According to ML-r2SCAN+rVV10, Fm-3m Cs2SnCl6(100) covered by Fm-3m PrH2(111) (remark: this method failed a lab check) has a W_sep of 0.30 J/m^2. According to ML-r2SCAN+U and HSE06, Ra4Mn3O10 (No. 64) has a high-frequency dielectric constant ε_∞ of 4.66. According to ML-r2SCAN, Au2Si3Bi (P1) has an E_form of 0.02 eV/atom. At the ML-r2SCAN with hybrid band edges level, the Nd0.7Nb0.3O1.8/4H-SiC interface (remark: a learned potential made the glass; this method failed a lab check; 4f levels left out) shows a conduction band offset (Nd0.7Nb0.3O1.8 relative to 4H-SiC) of -0.08 eV.